Rough figures, taken from calculations and perturbed at random

crystal & space group & case & method & remark & ε(+1/0) above the valence band maximum [eV] \\
\hline
monoclinic HfO2 & P21/c & Ba_Hf-Ca_Hf pair & approximate HSE06 & the host may rearrange around Ba_Hf–Ca_Hf(+1); a lower state of Ba_Hf–Ca_Hf(+1) may be missing; the host may rearrange around Ba_Hf–Ca_Hf(0) & 0.53 \\